Calculated results with some random noise added

[approximate HSE06] monoclinic HfO2 in P21/c, Y substituting for Hf beside a S atom occupying an O site (remark: a level of S_O–Y_Hf may be missing): binding energy associated with S_O(+2) + Y_Hf(-1) → S_O–Y_Hf(+1) = 0.72 eV